Machine-learning estimates, not calculations

Within ML-r2SCAN+rVV10, Ti5Se4(110) [I4/m] on top of hafnium carbide (100) [Fm-3m] is found to have a work of interfacial separation of 1.49 J/m2.
Within ML-r2SCAN+rVV10, lithium(110) on silica(111) (α-cristobalite structure) (remark: this method failed a lab check: a work of adhesion's change between two substrates) is found to have a work of separation (WoS) of 1.44 J/m2.
Pm-3m ThRh3(111) on P63/mmc PtSb(10-10) was studied in ML-r2SCAN+rVV10, where its work of interfacial separation equals 2.51 J/m2.
Cu2CdSnTe4(101) [I-42m] on top of germanium dioxide (110) [P4_2/mnm] was studied in ML-r2SCAN+rVV10, where its work of interfacial separation equals 0.51 J/m2.
I4/mcm Hf2Ge(101) on P63/mmc Pr(0001) was studied in ML-r2SCAN+rVV10, where its work of interfacial separation equals 2.41 J/m2.
Within ML-r2SCAN+rVV10, I4/mmm In(101) on Im-3m K(110) is found to have a work of interfacial separation of 0.77 J/m2.
CaAg(001) [Cmcm] on top of AuZn(111) [Pm-3m] was studied in ML-r2SCAN+rVV10, where its work of interfacial separation equals 2.26 J/m2.
Within ML-r2SCAN+rVV10, magnesium silicon arsenide (101) [I-42d] on top of TiPtGe(110) [F-43m] is found to have a work of interfacial separation of 2.1 J/m2.
Within ML-r2SCAN+rVV10, iron palladium (101) [P4/mmm] on top of niobium arsenide (001) [I4_1md] is found to have a work of interfacial separation of 3.84 J/m2.
Within ML-r2SCAN+rVV10, P63/mmc Nb2GaC(0001) on P63/mmc Li3P(0001) (remark: this method failed a lab check: work of separation) is found to have a work of interfacial separation of 1.64 J/m2.
Within ML-r2SCAN+rVV10, TiRu(100) [Pm-3m] on top of copper tantalum telluride (100) [P-43m] (remark: this method failed a lab check: work of separation) is found to have a work of interfacial separation of 2.02 J/m2.
Within ML-r2SCAN+rVV10, tungsten mononitride (0001) [P-6m2] on top of sodium telluride (110) [Fm-3m] (remark: this method failed a lab check: work of separation) is found to have a work of interfacial separation of 1.26 J/m2.
Within ML-r2SCAN+rVV10, P4/mmm TaRu(110) on P4/nmm TaMoN(001) is found to have a work of interfacial separation of 2.72 J/m2.
molybdenum ditelluride (0001) [P6_3/mmc] on top of ScNiSb(110) [F-43m] was studied in ML-r2SCAN+rVV10, where its work of interfacial separation equals 0.69 J/m2.
calcium cyanamide (11-20) [R-3m] on top of magnesium chloride (0001) [P-3m1] was studied in ML-r2SCAN+rVV10, where its work of interfacial separation equals 0.29 J/m2.
Within ML-r2SCAN+rVV10, P63/mmc Ti(10-11) on Pm-3m HoMg(110) is found to have a work of interfacial separation of 2.76 J/m2.
Fm-3m Co(100) on Fm-3m Cu(111) was studied in ML-r2SCAN+rVV10, where its work of interfacial separation equals 3.59 J/m2.
Pm-3m TbZn(111) on P42/mnm CoGa3(111) was studied in ML-r2SCAN+rVV10, where its work of interfacial separation equals 2.87 J/m2.
Within ML-r2SCAN+rVV10, tantalum phosphide (103) [I4_1md] on top of vanadium monoboride (010) [Cmcm] is found to have a work of interfacial separation of 3.93 J/m2.
Fm-3m Pt(100) on Pnma CaZrO3(100) was studied in ML-r2SCAN+rVV10 (remark: this method failed a lab check: work of separation), where its work of interfacial separation equals 1.83 J/m2.
Within ML-r2SCAN+rVV10, copper indium oxide (11-20) [R-3m] on top of NaRhO2(0001) [R-3m] is found to have a work of interfacial separation of 1.19 J/m2.
Within ML-r2SCAN+rVV10, R-3 ZnSnF6(01-12) on R-3 ZnPtF6(01-12) is found to have a work of interfacial separation of 1.01 J/m2.
lithium(110) on dimolybdenum nitride (100) (anti-anatase type) was studied in ML-r2SCAN+rVV10 (remark: this method has passed no lab check, and failed one on pairs that react), where its work of separation (WoS) equals 2.32 J/m2.
Within ML-r2SCAN+rVV10, P4/mbm YB4(110) on P-3m1 Sc2C(01-11) is found to have a work of interfacial separation of 3.47 J/m2.
zirconium disilicide (010) [Cmcm] on top of iron(110) [Im-3m] was studied in ML-r2SCAN+rVV10, where its work of interfacial separation equals 4.71 J/m2.
Within ML-r2SCAN+rVV10, nickel germanide (011) [Pnma] on top of YCo5(0001) [P6/mmm] is found to have a work of interfacial separation of 3.24 J/m2.
CuAl(001) [C2/m] on top of tin(IV) fluoride (001) [I4/mmm] was studied in ML-r2SCAN+rVV10 (remark: this method failed a lab check: work of separation), where its work of interfacial separation equals 1.68 J/m2.
Within ML-r2SCAN+rVV10, Nb6C5(11-1) [C2/m] on top of titanium dioxide (101) [P4_2/mnm] (remark: this method failed a lab check: work of separation) is found to have a work of interfacial separation of 2.11 J/m2.
Within ML-r2SCAN+rVV10, nickel monoaluminide (110) on zirconia(001) (baddeleyite structure) (remark: this method failed a lab check: a work of adhesion's change between two substrates) is found to have a work of separation (WoS) of 1.26 J/m2.
magnesium(0001) [P6_3/mmc] on top of indium arsenide (100) [F-43m] was studied in ML-r2SCAN+rVV10 (remark: this method failed a lab check: work of separation), where its work of interfacial separation equals 1.4 J/m2.
Within ML-r2SCAN+rVV10, PtAl(111) [P2_13] on top of potassium(110) [Im-3m] is found to have a work of interfacial separation of 1.46 J/m2.
YIr2(111) [Fd-3m] on top of yttrium dodecaboride (111) [Fm-3m] was studied in ML-r2SCAN+rVV10, where its work of interfacial separation equals 5.59 J/m2.